About these data: all values are estimated by a machine-learned model of the named method and are neither calculated nor measured. Some random noise has been added.

For an interstitial Au atom neighboring Cd incorporated on the In sublattice (Au_{i}–Cd_{In}) in InGaZnO4 (IGZO) (P2/m, no. 10, ordered alloy structure), the pairing energy (isolated defects minus complex) for neutral defects expected from estimated HSE is 1.6 eV.
Turning to the interface between Ni(111) and Y2O3(110) containing an amount of Ti equivalent to 2/3 ML (remark: this method failed a lab check: a work of adhesion's change between two substrates), the estimated r²SCAN+rVV10 relaxed work of separation (impurity left on the energetically preferred surface) amounts to about 2.3 J m-2.
The estimated HSE value of the pair binding energy (positive if bound) for neutral pair from neutral constituents for a complex of a strontium-on-indium substitution and a sodium interstitial (Sr_In–Na_i) in zinc-blende indium(III) phosphide (No. 216) is 1.68 eV.
With estimated HSE, the full dissociation energy (cost of separating the cluster into a vacancy and individual dopants, all neutral) for the As2GeV cluster in diamond cubic Si (Fd-3m) is about 4.0 eV.
The relaxed interfacial work of separation that estimated r²SCAN assigns to Mo(110) bonded to YF3(010) with 14.5 Cl atoms per square nanometre in between (remark: not checked against measurements) is 0.1 J m-2.
With the estimated r²SCAN+rVV10 functional, the relaxed work of separation (cost per unit area of detaching the film, with the impurity on the more favourable face) for Ta-terminated Ta2AlC(0001) coated with Ag(001), with 2.0 Si atoms per square nanometre at the boundary (remark: this method has passed no lab check, and failed one on pairs that react) works out to about 3.1 J m-2.
Based on estimated r²SCAN, the interface segregation energy (referenced to the dopant inside the semiconductor, negative if the best interface site attracts it) for interstitial vanadium at the Ti (hcp)/Si(001) interface (remark: an idealized interface) is estimated at -3.0 eV.
